La2Sr2WO6 (C2/m); ML-r2SCAN; effective mass of electrons: 1.17 mₑ
ZnAlAsS (Pca21); ML-r2SCAN; effective mass of electrons: 0.250 mₑ
Mg3ZnO4 (P-3m1); ML-r2SCAN; effective mass of electrons: 0.36 mₑ
GaSeI (R3m); ML-r2SCAN; effective mass of electrons: 0.263 mₑ
Rb7Ba8GaSbP7S32 (P21); ML-r2SCAN+rVV10; effective mass of electrons: 3.1 mₑ
Rb2Ca2As2AtAu (P-3m1); ML-r2SCAN+rVV10; effective mass of electrons: 0.272 mₑ
CaAl2SiO6 (P21/c); ML-r2SCAN; effective mass of electrons: 0.46 mₑ
CsHSeO4 (P21/m); ML-r2SCAN; effective mass of electrons: 0.63 mₑ
K2MnU3O12 (R-3m); ML-r2SCAN+U; effective mass of electrons: 6.8 mₑ
N26H48Br2P2Pt (P1); ML-r2SCAN+rVV10; effective mass of electrons: 3.0 mₑ
ErCr(CN)8·4H2O (P4/nmm); ML-r2SCAN+rVV10; effective mass of electrons: 17.5 mₑ
PbMnSi3O9 (P-6c2); ML-r2SCAN+U; effective mass of electrons: 0.73 mₑ
CsKCd2F6 (P4/mmm); ML-r2SCAN; effective mass of electrons: 0.45 mₑ
K6Sr5Br6F10 (C2/m); ML-r2SCAN+rVV10; effective mass of electrons: 0.49 mₑ
P14H16N2S2 (P21/c); ML-r2SCAN+rVV10; effective mass of electrons: 2.14 mₑ
CaBiTaO5 (P-1); ML-r2SCAN; effective mass of electrons: 1.24 mₑ
CsNaAu2S4 (C2/m); ML-r2SCAN+rVV10; effective mass of electrons: 0.68 mₑ
C18H17ClN2O2 (P-1); ML-r2SCAN+rVV10; effective mass of electrons: 7.3 mₑ
pseudobrookite-type Sc2TiO5; ML-r2SCAN; effective mass of electrons: 3.4 mₑ
YSc3CrGa3O12 (P41); ML-HSE06 with spin-orbit coupling where it matters, over all directions; effective mass of electrons: 2.51 mₑ
C8H12N2O8Zn (P21/c); ML-r2SCAN+rVV10; effective mass of electrons: 6.6 mₑ
CsCuNiF5 (P-1); ML-r2SCAN+U; effective mass of electrons: 12.5 mₑ
Cs4Pb6BiBr17 (P-421m); ML-r2SCAN+rVV10; effective mass of electrons: 0.53 mₑ
KLiZn3O4 (Cm); ML-r2SCAN; effective mass of electrons: 0.33 mₑ